Approximate values from a learned model.

ML-r²SCAN run on CaMg3Al3Ni (P-3m1) finished: ħω_p = 4.7 eV
ML-r²SCAN run on La3Cu4V4O2 (I4/mmm, No. 139) finished: ħω_p = 2.1 eV
ML-r²SCAN run on CuCo (Pm-3m, No. 221) finished: ħω_p = 7.3 eV
ML-r²SCAN+rVV10 run on Ca7PdBi2N2 (I4/mmm, No. 139) finished: ħω_p = 1.4 eV